* Al2Rh2Y in P4/nmm: ML-DFT-r2SCAN bulk modulus B 137 GPa